# Properties predicted by machine learning for possibly hypothetical materials

We ran ML-r²SCAN+rVV10 on Na(110) bonded to Hf-terminated SrHfO$_3$(010) (orthorhombic perovskite structure) (remark: this method failed a lab check) and found that its work of separation is 0.81 J/m².
When TiN(001) on Mo-ended SrMoO3(001) (cubic perovskite structure) is calculated with ML-r²SCAN+rVV10 (remark: this method failed a lab check), the work of separation is 2.29 J/m².
When Sn(100) on MgTiO3(0001) (ilmenite structure) is calculated with ML-r²SCAN+rVV10 (remark: this method failed a lab check), the work of separation is 0.56 J/m².
When Cu(001) bonded to Zr-terminated SrZrO$_3$(101) (orthorhombic perovskite structure) is calculated with ML-r²SCAN+rVV10 (remark: this method failed a lab check), the work of separation is 1.32 J/m².
When Sr(001) bonded to LaAlO$_3$(10−10) (rhombohedral perovskite structure) is calculated with ML-r²SCAN+rVV10 (remark: this method failed a lab check), the work of separation is 0.99 J/m².
When Sc(0001) bonded to ZrO$_2$(100) (polar orthorhombic hafnia structure) is calculated with ML-r²SCAN+rVV10 (remark: this method failed a lab check), the work of separation is 2.84 J/m².
When Sb(0001) bonded to ScPO$_4$(100) (zircon structure) is calculated with ML-r²SCAN+rVV10 (remark: this method failed a lab check), the work of separation is 0.29 J/m².
We ran ML-r²SCAN+rVV10 on La(001) bonded to Ga$_2$O$_3$(01−12) (corundum structure) (remark: this method failed a lab check) and found that its work of separation is 2.85 J/m².